Sr2AlS4 (Ama2), (110)-oriented surface, from the bulk band edges by ML-HSE06 -> ionization energy 6.40 eV